Surrogate-model predictions for known or invented materials (not calculations):

[ML-DFT-r2SCAN] AuTi in contact with a-SiO2 (remark: a learned potential made the glass; this method failed a lab check): effective work function = 4.13 eV
[ML-DFT-r2SCAN] crystalline WZrN2 in contact with a-HfO2, with 2 O/nm² at the interface (remark: a learned potential made the glass; this method failed a lab check): effective work function = 4.62 eV
[ML-DFT-r2SCAN] crystalline Ti3MoC4 in contact with a-HfO2, with 4.5 O/nm² at the interface (remark: a learned potential made the glass; this method failed a lab check): effective work function = 3.85 eV
[ML-DFT-r2SCAN] MoSc on amorphous ZrO2 with 4.5 O/nm² between them (remark: a learned potential made the glass; this method failed a lab check): effective work function = 3.53 eV
[ML-DFT-r2SCAN] Re3Be in contact with a-HfSiO4, with 2 O/nm² at the interface (remark: a learned potential made the glass; this method failed a lab check): effective work function = 4.49 eV
[ML-DFT-r2SCAN] crystalline Ti3Ni in contact with a-HfO2, with 4.5 O/nm² at the interface (remark: a learned potential made the glass; this method failed a lab check): effective work function = 3.68 eV
[ML-DFT-r2SCAN] crystalline TaYN2 in contact with a-Al2O3, with 2 O/nm² at the interface (remark: a learned potential made the glass; this method failed a lab check): effective work function = 3.80 eV
[ML-DFT-r2SCAN] CuMg on amorphous HfO2 (remark: a learned potential made the glass; this method failed a lab check): effective work function = 3.35 eV
[ML-DFT-r2SCAN] NbV in contact with a-Al2O3, with 2 O/nm² at the interface (remark: a learned potential made the glass; this method failed a lab check): effective work function = 3.88 eV
[ML-DFT-r2SCAN] crystalline Mo3Ni in contact with a-Al2O3 (remark: a learned potential made the glass; this method failed a lab check): effective work function = 4.28 eV
[ML-DFT-r2SCAN] crystalline ZrPd on amorphous Al2O3 with 4.5 O/nm² between them (remark: a learned potential made the glass; this method failed a lab check): effective work function = 3.96 eV
[ML-DFT-r2SCAN] crystalline Ru3Al in contact with a-ZrO2 (remark: a learned potential made the glass; this method failed a lab check): effective work function = 4.34 eV
[ML-DFT-r2SCAN] crystalline W3TaC4 in contact with a-HfO2, with 2 O/nm² at the interface (remark: a learned potential made the glass; this method failed a lab check): effective work function = 4.82 eV
[ML-DFT-r2SCAN] crystalline YNb in contact with a-HfO2, with 7 O/nm² at the interface (remark: a learned potential made the glass; this method failed a lab check): effective work function = 3.32 eV
[ML-DFT-r2SCAN] AuSb on amorphous ZrO2 (remark: a learned potential made the glass; this method failed a lab check): effective work function = 4.55 eV
[ML-DFT-r2SCAN] Ti3Mn on amorphous SiO2 (remark: a learned potential made the glass; this method failed a lab check): effective work function = 3.70 eV